Surrogate-model predictions

3C-silicon carbide, In–vacancy pair moving on the C sublattice, 1- charge state
functional: surrogate DFT (r2SCAN)
migration barrier: 6.19 eV

anatase (titanium dioxide), complex formed by Nb on the Ti site and Sc on the Ti site
functional: ML-hybrid DFT (HSE06)
remark: shallow levels aren't counted
(2+/+) level relative to the valence band maximum: 0.67 eV